ScGe/6H-SiC (000-1) interface / ML-r2SCAN / interface energy: 1.7 J/m²
VN/ZnO (10-10) interface / ML-r2SCAN / interface energy: 0.2 J/m²
YSn3/F-terminated diamond (100) interface / ML-r2SCAN / interface energy: -3.4 J/m²
HfB2/Si (100) interface, with Pt segregation / ML-r2SCAN / interface energy: 1.6 J/m²
HfRh3/diamond (100) interface / ML-r2SCAN / interface energy: 4.0 J/m²
ScAs/O-terminated diamond (100) interface / ML-r2SCAN / interface energy: -3.9 J/m²
Na on InGaAs2(001) / ML-r2SCAN / interface energy: -0.9 J/m²
PdGa/AlAs (001) interface / ML-r2SCAN / interface energy: 1.0 J/m²
NbPd3/ZnSe (001) interface / ML-r2SCAN / interface energy: 0.9 J/m²
Pt2Si/3C-SiC (110) interface / ML-r2SCAN / interface energy: 1.7 J/m²
Ti2Ga/Si (110) interface, with Be segregation / ML-r2SCAN / interface energy: 0.2 J/m²
TiCu2Al/GaN (10-10) interface / ML-r2SCAN / interface energy: 0.8 J/m²
TiN/CdSe (000-1) interface / ML-r2SCAN / interface energy: 1.1 J/m²
YNi on Ge(110) / ML-r2SCAN / interface energy: -1.3 J/m²
Zr2Rh on Ga2AsP(110) / ML-r2SCAN / interface energy: -0.4 J/m²
Sb/Ga2AsSb (110) interface / ML-r2SCAN / interface energy: 0.5 J/m²
ScCu2Ga on diamond(110) / ML-r2SCAN / interface energy: 3.4 J/m²
HfGa3 on ZnSe(001) / ML-r2SCAN / interface energy: 0.5 J/m²
Na/BAs (001) interface / ML-r2SCAN / interface energy: -0.6 J/m²
Sb on c-BN(110) / ML-r2SCAN / interface energy: 3.4 J/m²
TiRe/InAlP2 (110) interface / ML-r2SCAN / interface energy: 0.2 J/m²
Ni2P/AlGaN2 (0001) interface / ML-r2SCAN / interface energy: 1.3 J/m²
Yb on CdSe(000-1) / ML-r2SCAN / interface energy: -3.8 J/m²
ScB12/c-BN (110) interface / ML-r2SCAN / interface energy: 3.4 J/m²
V3Sn on CdS(10-10) / ML-r2SCAN / interface energy: 0.5 J/m²
CuS on Ge(110) / ML-r2SCAN / interface energy: 0.4 J/m²
ScPt/BeTe (110) interface / ML-r2SCAN / interface energy: 0.1 J/m²
Ho on CdTe(001) / ML-r2SCAN / interface energy: -1.8 J/m²
Hf/InAlP2 (110) interface / ML-r2SCAN / interface energy: -0.9 J/m²
Fe3Si/6H-SiC (000-1) interface / ML-r2SCAN / interface energy: 2.9 J/m²
Zr2Cu/InAlP2 (110) interface / ML-r2SCAN / interface energy: -1.0 J/m²
VRh3/InGaAs2 (110) interface / ML-r2SCAN / interface energy: 0.6 J/m²